A fitted model's guesses for known or invented materials (not first-principles results).

When AcCoO6Tc [P312] is calculated with ML-r2SCAN+U, the hole DOS effective mass is 7 mₑ. We ran ML-r2SCAN+rVV10 on CaGeSe2 [Pm] and found that its hole DOS effective mass is 0.7 mₑ. We ran ML-r2SCAN on Ra3CaF8 [I4/mmm] and found that its hole DOS effective mass is 13 mₑ. When trigonal BiF3 is calculated with ML-r2SCAN, the hole DOS effective mass is 9 mₑ. We ran ML-r2SCAN+rVV10 on Li5N2I4 [P2/m] and found that its hole DOS effective mass is 4 mₑ. We ran ML-r2SCAN+rVV10 on B3H5N3O2 [Pna2_1] and found that its hole DOS effective mass is 6 mₑ. We ran ML-r2SCAN+U on AgAl2Co2F15Pd [P2_1/c] and found that its hole DOS effective mass is 16 mₑ. When mullite-type Al2Bi2Ga2O9 is calculated with ML-r2SCAN, the hole DOS effective mass is 6 mₑ. We ran ML-r2SCAN on Li2NaSb2Y [P-3m1] and found that its hole DOS effective mass is 0.5 mₑ. We ran ML-r2SCAN+rVV10 on C16H15N3O6 [P1] and found that its hole DOS effective mass is 9 mₑ. We ran ML-r2SCAN+rVV10 on Cs4S2SnTe2 [Pnma] and found that its hole DOS effective mass is 3.5 mₑ. When Ba2InS13Sb6Tl [Cmc2_1] is calculated with ML-r2SCAN+rVV10, the hole DOS effective mass is 2.4 mₑ. When Al4CdP4Se [R3m] is calculated with ML-r2SCAN, the hole DOS effective mass is 2.5 mₑ. When CaH4S3 [Pmc2_1] is calculated with ML-r2SCAN+rVV10, the hole DOS effective mass is 5 mₑ. We ran ML-r2SCAN on CN3P [Cmcm] and found that its hole DOS effective mass is 2.9 mₑ. When HgMnS4Sn [Fdd2] is calculated with ML-r2SCAN+rVV10, the hole DOS effective mass is 5 mₑ.